Estimated by a model fitted to DFT

I4/mmm Cs2HgO2(001) on Pnnm In4Te3(010); ML-predicted r²SCAN+rVV10; interfacial work of separation: 0.3 J/m2
orthorhombic As2O5 (100)/tetragonal Sr2TiO4 (001) junction; ML-predicted r²SCAN+rVV10; interfacial work of separation: 1.4 J/m2
Fm-3m Rh2P(111) on Im-3m Ta(100); ML-predicted r²SCAN+rVV10; interfacial work of separation: 4.4 J/m2
P63/mmc MnTe(10-10) on P4mm BaTiO3(100); ML-predicted r²SCAN+rVV10; interfacial work of separation: 0.5 J/m2
P63/mmc Tl(10-11) on P-62m CaAgAs(10-10); ML-predicted r²SCAN+rVV10 (remark: this method failed a lab check: work of separation); interfacial work of separation: 1.2 J/m2
hexagonal LiO (0001)/monoclinic ZnSiO3 (100) junction; ML-predicted r²SCAN+rVV10; interfacial work of separation: 2.2 J/m2
AlB2-type YSi2 (11-20)/tetragonal V5Si3 (100) junction; ML-predicted r²SCAN+rVV10; interfacial work of separation: 3.5 J/m2
cubic YPt3 (100)/antifluorite K2Te (111) junction; ML-predicted r²SCAN+rVV10 (remark: this method failed a lab check: work of separation); interfacial work of separation: 1.1 J/m2
NiAl(110) on LiNbO3(11−20) (lithium niobate structure); ML-predicted r²SCAN+rVV10 (remark: this method failed a lab check: a work of adhesion's change between two substrates); interfacial work of separation: 0.9 J/m2
cubic ErSb (100)/B27-TiB (101) junction; ML-predicted r²SCAN+rVV10; interfacial work of separation: 2.4 J/m2
rhombohedral Pd20Te7 (11-20)/cubic Sc4C3 (100) junction; ML-predicted r²SCAN+rVV10 (remark: this method failed a lab check: work of separation); interfacial work of separation: 2.6 J/m2
orthorhombic InOF (011)/rhombohedral SrZrN2 (10-14) junction; ML-predicted r²SCAN+rVV10; interfacial work of separation: 1.5 J/m2